LiBSe₂ [Pna2₁, #33] | ML-r2SCAN | hole mass: 0.67 m_0
NaF (001) covered by Cu₃Au (111) | ML-r²SCAN+rVV10 with HSE06 band edges | φBn: 4.28 eV
Ca₂TcSe₄ [Pbca, #61] | ML-HSE06 | formation energy: -1.38 eV/atom
Te (101̄0) [P3₁21]/BaSnO₃ (110) [Pm3̄m] | ML-r²SCAN+rVV10 with HSE06 band edges | VBO (Te − BaSnO₃): 2.70 eV
Ho₆Sc₂PPdS₁₃ [Pbca, #61] | ML-r2SCAN | conduction-band effective mass: 4.4 m_0
InTeSe (010) [P2₁/c, #14], from the bulk band edges | ML-HSE06 | IP: 5.24 eV
amorphous Ga₂Ge₃₀Te₆₈ | ML-r²SCAN+D3 (remark: a learned potential made the glass) | energy of formation: 0.05 eV/atom
Mo₂C (101) covered by Ga (010) | ML-r²SCAN+rVV10 (remark: this method failed a lab check) | separation work: 2.98 J/m^2